Surrogate-model predictions

{"compound": "bixbyite yttrium oxide", "space_group": "Ia-3", "system": "I hopping between interstitial positions, charge state -1", "method": "surrogate r2SCAN", "migration barrier [eV]": 1.4}
{"compound": "SiC", "space_group": "F-43m", "system": "Ta migration by the vacancy mechanism, 3C, on C's site, paired with a vacancy of C, charge +4", "method": "ML-estimated HSE06", "migration barrier [eV]": 5.61}